melt-quenched amorphous Si39Hf13Te48 by ML-r²SCAN (remark: a learned potential made the glass) -> static relative permittivity 13.8
rhodium(111)/Ca-terminated orthorhombic perovskite-structured calcium zirconate (010) by ML-r2SCAN+rVV10 (remark: this method failed a lab check) -> work of separation 1.33 J/m2
Mg2VSbO6 (P-1, #2) by ML-r2SCAN+U and HSE06 -> εs 11.8
AlAs0.8125P0.1875/C on Si0.78125Ge0.21875(001) by ML-HSE06 + SOC (remark: this method failed a lab check) -> valence band discontinuity ΔEv (positive if higher in AlAs0.8125P0.1875) 0.33 eV
Ta2AlC on SiGe(001) by ML-r2SCAN with HSE06 band edges (remark: this method failed a lab check) -> φBn 0.51 eV
silver(001)/K-terminated cubic perovskite-structured potassium magnesium fluoride (001) by ML-r2SCAN+rVV10 with HSE06 band edges -> φBn 5.30 eV
SiGe (Ge fraction 0.84375)–GeSn (Sn fraction 0.03125) heterointerface, strained to Si (001) by ML-HSE06 + SOC (remark: this method failed a lab check) -> conduction band discontinuity ΔEc (positive if higher in Ge0.96875Sn0.03125) 0.04 eV
TlV5Ni2GeS14 (P1, #1) by ML-r²SCAN -> shear modulus of elasticity 19.2 GPa
crystalline MoVN2 on amorphous ZrO2 with 4.5 O/nm² between them by ML-r²SCAN (remark: a learned potential made the glass; this method failed a lab check) -> gate electrode EWF 5.03 eV
hexagonal magnesium(0001)/tetragonal magnesium fluoride (100) by ML-r2SCAN+rVV10 with HSE06 band edges (remark: this method failed a lab check) -> φBn 2.00 eV
rhombohedral alumina(01-12) covered by orthorhombic calcium chloride (010) by ML-r2SCAN+rVV10 with HSE06 band edges -> valence band discontinuity ΔEv (positive if higher in CaCl2) 0.65 eV
nickel disilicide (111)/monolayer zirconium nitride chloride junction by ML-r2SCAN+rVV10 with HSE06 band edges (remark: this method failed a lab check) -> φBn 0.25 eV